At the ML-HSE06+SOC level, Zn0.3125Cd0.6875Se/GaAs on In0.375Ga0.625As(001) (remark: this method failed a lab check) shows a conduction band offset (second layer relative to the first layer) of 0.22 eV.

According to ML-HSE06+SOC, In0.8125Ga0.1875As0.6875Sb0.3125/In0.1875Al0.8125As0.25Sb0.75 on InAs(001) (remark: this method failed a lab check) has a conduction band offset (second layer relative to the first layer) of 1.21 eV.